{"formula": "As4BaMg5", "sg": "P-3m1", "case": "potassium replacing barium (K_{Ba})", "xc": "ML-hybrid DFT (HSE06)", "remark": "further charges may be stable", "(0/−) defect level above the top of the valence band [eV]": 0.0}
{"formula": "largely disordered MoTl on amorphous ZrO2", "xc": "ML-DFT (r2SCAN)", "remark": "a learned potential made the glass", "unrelaxed work of separation [J m-2]": 0.9}